# Predictions of a model fitted to DFT for possibly hypothetical materials

With ML-r²SCAN, we obtain for Zr4VC5 [I4/mmm] an α_s (opaque sample) of 50.7 %.
Calculations on Hf2Ir5Pt [Pbam] with ML-r²SCAN yield an α_s (opaque sample) of 42.7 %.
With ML-r²SCAN, we obtain for Ca2La2Pt3 [R3m] an α_s (opaque sample) of 45.9 %.
Calculations on CuMgSc [P-62m] with ML-r²SCAN yield an α_s (opaque sample) of 32.9 %.
Calculations on Sn4W3 [I4/mmm] with ML-r²SCAN yield an α_s (opaque sample) of 45.8 %.
With ML-r²SCAN, we obtain for MnPd15Zn4 [P-1] an α_s (opaque sample) of 33.8 %.
With ML-r²SCAN, we obtain for Ca3Sc3Ti3Pd13 [Pmm2] an α_s (opaque sample) of 43.9 %.
Calculations on CScSi2Y3 [Immm] with ML-r²SCAN yield an α_s (opaque sample) of 53.7 %.
With ML-r²SCAN, we obtain for Ca3S2 [R-3m] an α_s (opaque sample) of 69.9 %.
Calculations on AsPt4Sn3Sr2 [P-4m2] with ML-r²SCAN yield an α_s (opaque sample) of 37.3 %.
Calculations on Ni3Pt2SiTi3 [P-62m] with ML-r²SCAN yield an α_s (opaque sample) of 42.5 %.
With ML-r²SCAN, we obtain for LaCaIr2Ag2 [P-4m2] an α_s (opaque sample) of 44.4 %.
With ML-r²SCAN, we obtain for RuGeAs4 [P21/c] an α_s (opaque sample) of 51.0 %.
With ML-r²SCAN, we obtain for RuSi2Y [Pnma] an α_s (opaque sample) of 50.8 %.
With ML-r²SCAN, we obtain for Ge3Pd4Y2Zn [P-4m2] an α_s (opaque sample) of 38.7 %.
Calculations on AgGaZr [P-62m] with ML-r²SCAN yield an α_s (opaque sample) of 44.9 %.
With ML-r²SCAN, we obtain for FeIr2Pd [I4/mmm] an α_s (opaque sample) of 26.7 %.
With ML-r²SCAN, we obtain for CrCuIr3RhScSi2 [C2] an α_s (opaque sample) of 44.9 %.
With ML-r²SCAN, we obtain for Au4Sc5Sn [P4/mmm] an α_s (opaque sample) of 43.0 %.
With ML-r²SCAN, we obtain for AuNiY2 [P4/mmm] an α_s (opaque sample) of 39.5 %.
Calculations on Ag2Al4Ba3 [C2/m] with ML-r²SCAN yield an α_s (opaque sample) of 46.4 %.
With ML-r2SCAN+rVV10, we obtain for CuS2Te [Cm] an α_s (opaque sample) of 61.0 %.
Calculations on Nb3O10Sr4 [I4/mmm] with ML-r²SCAN yield an α_s (opaque sample) of 45.3 %.
Calculations on Ag5BiSn [P4/mmm] with ML-r²SCAN yield an α_s (opaque sample) of 32.8 %.